compound & symmetry & method & formation energy from the elements [eV atom⁻¹] \\
\hline
Sc6Al4Fe3Si3Po6 & No. 11 & ML-r2SCAN+rVV10 & -0.61 \\
Sn2TeSe & P21/m & ML-r2SCAN+rVV10 & -0.36 \\